Estimates from a network trained on simulations

| formula | theory | remark | p-type barrier height [eV] |
|---|---|---|---|
| fcc Al (100) contact to tetragonal SrS2 (100) | ML-r2SCAN+rVV10 with HSE06 band edges | this method failed a lab check | 0.8 |
| Cmcm TaB(010) on Pm-3m K3AuO(110) | ML-r2SCAN+rVV10 with HSE06 band edges | this method failed a lab check | 0.9 |
| hexagonal V2AlC (0001) contact to perovskite PrScO3 (101), fit 3 | ML-r2SCAN+rVV10 with HSE06 band edges | this method failed a lab check; 4f levels left out | 4.2 |
| antiperovskite Ti3InN (100) contact to rhombohedral AlF3 (11-20) | ML-r2SCAN+rVV10 with HSE06 band edges | this method failed a lab check | 7.8 |
| trigonal Sb2Te (0001) contact to chalcopyrite CaGeN2 (110), fit 2 | ML-r2SCAN+rVV10 with HSE06 band edges | this method failed a lab check | 1.6 |
| P-6m2 TaN(11-20) on Cm InGa3N4(010) [wurtzite (11-20)] | ML-r2SCAN+rVV10 with HSE06 band edges | this method failed a lab check | 2.1 |
| fcc Pd (100) contact to cubic Mg2Sn (110) | ML-r2SCAN+rVV10 with HSE06 band edges | this method failed a lab check | 0.0 |
| hexagonal Ru (10-10) contact to tetragonal Ca4As2O (001) | ML-r2SCAN+rVV10 with HSE06 band edges | this method failed a lab check | 1.5 |
| tetragonal NbAs (001) contact to cubic InSb (100) | ML-r2SCAN+rVV10 with HSE06 band edges | this method failed a lab check | 0.1 |
| hexagonal Ru (10-10) contact to tetragonal BaTiO3 (100) | ML-r2SCAN+rVV10 with HSE06 band edges | this method failed a lab check | 2.9 |
| C49 ZrSi2 (010) contact to tetragonal AlInAs2 (112) [zincblende (110)] | ML-r2SCAN+rVV10 with HSE06 band edges | this method failed a lab check | 0.8 |
| orthorhombic IrGe (001) contact to orthorhombic LaAsTe (100) | ML-r2SCAN+rVV10 with HSE06 band edges | this method failed a lab check | 0.3 |
| tetragonal NbAs (001) contact to tetragonal InGaSb2 (001) [zincblende (100)] | ML-r2SCAN+rVV10 with HSE06 band edges | this method failed a lab check | 0.0 |
| orthorhombic Ag3Sn (001) contact to rock-salt KI (100) | ML-r2SCAN+rVV10 with HSE06 band edges | this method failed a lab check | 2.4 |
| Pm-3m MgPd(100) on F-43m BAs(110) | ML-r2SCAN+rVV10 with HSE06 band edges | this method failed a lab check | 0.4 |
| orthorhombic IrGe (011) contact to monoclinic Cu2SnS3 (010) | ML-r2SCAN+rVV10 with HSE06 band edges | this method failed a lab check | 0.6 |